# Approximate values from a learned model for real and hypothetical materials (not calculations)

[ML-r²SCAN] Sc4S4Br (I4/m), (231) surface: r2SCAN-calculated adsorption energy E_ads for H₂O = -0.98 eV
[ML-r²SCAN, quasi-harmonic to first order] Mg₃Pt₂Zn₄ (P3̄m1): r²SCAN orientation-averaged coefficient of linear thermal expansion at room temperature = 17.6 ppm/K
[ML-HSE06 + spin-orbit coupling] AlGaSb (Al fraction 0.25)–GaSb heterointerface, (001) orientation, at the in-plane lattice constant of InAs₀.₈₇₅P₀.₁₂₅ (remark: this method failed a lab check): barrier height for holes going from Al₀.₂₅Ga₀.₇₅Sb to GaSb = -0.11 eV
[ML-HSE06] Er₂HfS₅ (Pnma), Mg_Er (remark: further charges may be stable; 4f levels left out): (0/-1) charge transition level above the VBM = 0.13 eV
[ML-r²SCAN and r²SCAN+rVV10] Cs2NaPmCl6 (Fm-3m): high-frequency relative permittivity = 2.71
[ML-r²SCAN+rVV10] SbTe₃TlZn(102̄) slab (P2₁/m): specific surface energy = 0.29 J m⁻²
[ML-r²SCAN+U and HSE06] Cu₂O₂Zn (I4/mmm): ε(0) = 7.5
[ML-DD-r²SCANH with spin-orbit coupling] Cl₇STa₃ (Cm): estimated band-gap energy = 2.02 eV